Calculated results with some random noise added

formula	system	method	remark	result
β-Ga2O3	nearest-neighbor pair of Ti replacing a Ga atom and a S_O substitution	approximate HSE06	-	fixed-charge binding energy for S_O(+2) + Ti_Ga(+1) → S_O–Ti_Ga(+3) -0.96 eV
4H-SiC	Cr_i(+1), unpaired electrons: 1	approximate HSE06	If the spin changes on the way, to 3 unpaired electrons, the barrier in r2SCAN could be as low as 3.01 eV; If the spin changes on the way, to 3 unpaired electrons, the barrier in HSE06 could be as low as 3.01 eV; If the spin changes on the way, to 5 unpaired electrons, the barrier in r2SCAN in the smaller cell could be as low as 3.12 eV	migration barrier (within the (0 0 1) plane) 3.59 eV
beta-Si3N4	interstitial H atom next to P substituting for Si	approximate HSE06	some electrons of P_Si–H_i(-4) may be the host's own; P_Si–H_i(-4) may not be converged	-2/-4 charge-state transition energy above the VBM 5.58 eV
bulk 2H-MoS2	carbon replacing a sulfur atom paired with a selenium atom occupying a sulfur site	approximate HSE06	C_S–Se_S(-2) has its parts in two layers	fixed-charge binding energy for C_S(-2) + Se_S(0) → C_S–Se_S(-2) 0.16 eV